Surrogate-model predictions for materials that may not exist (not simulated directly):

| crystal | space group | system | theory | result |
|---|---|---|---|---|
| YSeO4F | C2/m | - | ML-r2SCAN meta-GGA | density of states effective mass of holes 11.5 m₀ |
| Ru2Y3Ir4 intermetallic | C2/m, No. 12 | - | ML-r2SCAN meta-GGA | R(550 nm) 59.9 % |
| Fe29InO40 | I-4 | - | ML-r2SCAN+U | density of states effective mass of holes 8.6 m₀ |
| barium zirconium oxide (Ba2ZrO4) | I4/mmm, No. 139 | neutral O vacancy defect, oxygen-rich environment | ML-r2SCAN meta-GGA | formation energy without structural relaxation 6.8 eV |
| LaCoB3O7 | Cmme, No. 67 | - | ML-r2SCAN+U | CB1–CB2 separation within the CBM spin channel 0.07 eV |
| Zr4VGa intermetallic | I4/mmm, No. 139 | - | ML-r2SCAN meta-GGA | interband ε_2 at 0.5 eV 76 |
| Ba2HgTe7As6O10 | P2_13, No. 198 | - | ML-r2SCAN+rVV10 | estimated hydrostatic deformation potential of the gap (dE_g/dlnV) 1.16 eV |
| Zr3Cd10Ge2O20 | P31m | - | ML-r2SCAN+U | estimated direct-gap volume deformation potential a_V -2.05 eV |